Machine-learned estimates follow: all values approximate what the named method would give, and none is a calculation or measurement. Some random noise has been added.

ML-HSE06 association energy (energy cost of separating the pair) for neutral pair from neutral constituents for H on O's site next to S on O's site in hexagonal La2O3 (P-3m1): about 0.10 eV.
Property: E_b (positive means attraction) for neutral defects; system: a vacancy on the zirconium sublattice complexed with silver substituting for hafnium in HfZrO4 (Pc, ordered alloy); ML-HSE06 value: -0.18 eV.
With ML-HSE06, the binding energy Eb (neutral pair from neutral constituents, positive if bound) for Mg on B's site next to Si on N's site in BN (F-43m) is 1.2 eV.
The ML-HSE06 value of the pairing energy (positive = bound) for neutral pair from neutral constituents for Bi on O's site next to interstitial O in HfSiO4 (I41/amd) is about 3.11 eV.
The ML-HSE06 number for the pair binding energy (neutral pair from neutral constituents, > 0 is attractive) of Ru_B-W_B in h-boron nitride (P63/mmc) is 1.3 eV.
In this work, the binding energy (positive if they attract) (between neutral defects) for Bi at the S position adjacent to a Hf interstitial in 2H-WS₂ (#194) at the ML-HSE06 level is 0.7 eV.
The ML-HSE06 number for the pairing energy (neutral defects, positive means attraction) of iron at an interstitial site next to nickel at an interstitial site in Cu2O (Pn-3m) is 1.74 eV.
For the V(O)–Ag(i) pair in baddeleyite (zirconia), the association energy for neutral defects (energy released on pairing) at the ML-HSE06 level of theory is 2.07 eV.
Note on the iron-sulfur pair (Feᵢ–Sᵢ) in cubic BN (F-43m): binding energy for neutral defects (energy released on pairing) with ML-HSE06 is about 4.1 eV.
For the complex binding energy (neutral defects, energy cost of separating the pair) of the Hfᵢ-Scᵢ complex in MgO, ML-HSE06 yields 3.7 eV.
For the vacancy-sulfur pair (Va_O–S_O) in m-hafnium dioxide, the Eb (positive means attraction) for neutral pair from neutral constituents expected from ML-HSE06 is 1.1 eV.
The ML-HSE06 value of the binding energy (positive if they attract) (between neutral defects) for a Zn(In)-Zr(i) pair in bixbyite indium(III) oxide (Ia-3) is 3.9 eV.
This section concerns a vacancy of O next to interstitial N in cubic Y2O3 (Ia-3), whose pairing energy (> 0 is attractive) for neutral pair from neutral constituents in ML-HSE06 is 6.4 eV.
Using ML-HSE06, we find that the association energy for neutral defects (energy released on pairing) for the vacancy-Zr pair (V_C–Zr_i) in 3C-SiC is 4.5 eV.
According to ML-HSE06, the pairing energy (neutral defects, > 0 is attractive) for Cr_i-P_O in zircon-type ZrSiO4 equals 4.1 eV.
